These calculated values have been blurred a little, so none is exact

| Compound | Symmetry | System | Method | Remark | Result |
|---|---|---|---|---|---|
| alpha-quartz SiO2 | P3221 | Al_Si-Mg_Si complex | approximate HSE06 | the host may rearrange around Al_Si–Mg_Si(+2); the host may rearrange around Mg_Si(+1); a lower state of Mg_Si(+1) may be missing | binding energy (positive if they attract) (Al_Si(+1) + Mg_Si(+1) → Al_Si–Mg_Si(+2)) 2.22 eV |
| InGaZnO4 | P2/m | O interstitial beside Al at a Ga site, an ordered alloy | approximate HSE06 | - | equilibrium binding energy at mid-gap -0.05 eV |
| wurtzite ZnO | - | lithium on the zinc site paired with magnesium on the zinc site | approximate HSE06 | - | ε(0/-1) above the valence band maximum -0.09 eV |
| GeO2 | - | Al_Ge + V_Ge complex in charge state -5, rutile | approximate r2SCAN | The guest and the vacancy have formal charges of one sign, so they may repel, and be kept together only by the definition | hopping barrier for long-range diffusion (along [1 -1 0]) 2.9 eV |
| TiO2 | P42/mnm | +4 state of Zr_i, rutile | approximate HSE06 | In r2SCAN a form with the displaced host atom further from the guest, or the host further rearranged, lies up to 0.5 eV below the lowest compact form | migration barrier (along [0 0 1]) 1.72 eV |
| monoclinic HfO2 | - | complex of the Cu_i defect and a single Sn atom replacing Hf at nearest-neighbour separation | approximate HSE06 | - | +2/+1 ionization level above the VBM 2.36 eV |
| germanium | - | Fe interstitial in the +1 charge state, unpaired electrons: 3 | approximate r2SCAN | The search reached its limit of time before it had tried every likely hop, so a lower path is likelier than usual | hopping barrier for long-range diffusion (in all three dimensions) 0.19 eV |
| bixbyite In2O3 | Ia-3 | V_In vacancy paired with a V_O vacancy | approximate HSE06 | the host may rearrange around v_In–v_O(+3); the host may rearrange around v_In–v_O(+2) | ε(+3/+2) referenced to the valence band edge 0.31 eV |
| bixbyite Sc2O3 | - | complex of the Zr_Sc substitutional defect and a vacancy on the O sublattice at nearest-neighbour separation | approximate HSE06 | - | +2/+1 level relative to the VBM 3.93 eV |
| hcp Co | - | H interstitial | approximate r2SCAN | - | migration barrier (in all three dimensions) 0.4 eV |
| wurtzite GaN | - | F_N bound to a nearest-neighbour N vacancy [+3] | approximate r2SCAN | The guest and the vacancy have formal charges of one sign, so they may repel, and be kept together only by the definition | diffusion barrier (within the (0 0 1) plane) 2.87 eV |
| α-Al2O3 | - | C on Al's site next to Ge on Al's site | approximate HSE06 | C_Al–Ge_Al(-2) has rearranged away from the named sites; the host may rearrange around C_Al–Ge_Al(-2) | 0/-2 thermodynamic level (from VBM) 5.18 eV |